Estimates, from a fitted model

# ML-estimated fundamental gap [electron volts]; ML-estimated modulus of compression [GPa]; ML-estimated Debye temperature θ_D [K]
Ag1 Ga1 S4 Zn2 | 2.8 73 302
As2 Mg1 Te1 | 1.0 43.9 239
Cu0.675Ga0.496Cr0.124Ge0.365S2 | 2.0 63 322
Br6 Gd1 K2 Na1 | 4.6 17.3 156
Tl4PbSe2.55S0.45 | 0.50 26.7 123
BiSb3(PbO4)3 | 2.9 94 315
Au1 Ba1 Ga1 Se3 | 2.0 34.0 177
PbNi(CO)4 | 2.7 35.7 260
Bi1 I1 Ni1 S2 | 0.8 35.4 185
O4 S4 Tb4 Ti1 | 1.0 101 335
Ru1 S1 Sb1 | 1.0 129 420
Ga1 Li1 S6 Sn2 | 2.7 32.0 254
As1 Li3 O11 Pd2 | 1.9 57 389
Cu3 Hf1 Na1 Te4 | 1.7 33.2 164
In2Sn0.85Cu0.15Cl6O (space group P21/c, No. 14) | 3.1 20.0 161
Ba8Bi8O23 | 1.2 118 332
Ag2Ge0.98Sn0.02S3 | 2.0 52 212
Lu0.53Pr0.47VO4 (space group I41/amd) | 3.5 124 391
Ag3 Br5 La6 Na2 S9 | 2.8 46.8 226
Ca1.94Sr0.06ZnN2 | 1.7 84 445
Bi2Te2.95Se0.05 | 0.18 34.4 161
Br1 Cu5 Ga3 O9 | 1.7 96 365
K2 O7 Sm1 V2 | 3.0 46.0 339
LiCu3Mo0.02Ti0.98O4 | 2.1 101 381
As1 Cs2 H1 O4 | 5.2 25.0 189
Ba1 Ca6 O21 Ti7 | 3.3 170 594
Ag2 Cd1 Se4 Sn1 | 1.1 45.4 167
Ge3 Rb2 Se8 Zn1 | 2.3 20.1 173
Cs2 Nd1 Te4 Tl3 | 1.4 18.3 117
Be4 Lu4 Na2 O11 | 5.9 137 470
Ga2NiSe4 | 1.2 39.1 215
Eu0.9Sr0.1LiPSe4 | 2.0 28.5 190